ML estimates (not calculations).

formula & space group & theory & result \\
\hline
Sr3Mn4Pb8Se15 & P4/nbm & ML-r2SCAN+rVV10 & electron DOS effective mass 0.5 m_e \\
Cs3Au2I11 & P21/c & ML-r2SCAN+rVV10 shifted to the HSE06 gap & refractive index extrapolated to infinite wavelength 2.5 \\
La3Ga13GePdRh4 & P-31c & ML-r²SCAN & transverse sound velocity 2.4 km s⁻¹ \\
Ba2Zn4Al3Sn & P-4m2 & ML-r²SCAN & B/G 1.7 \\